Calculated results with some random noise added

formula, space group, system, functional, migration barrier (along [0 0 1]) [eV]
HfSiO4, I41/amd, "interstitial In diffusion, zircon-type, charge +1", approximate HSE06, 0.17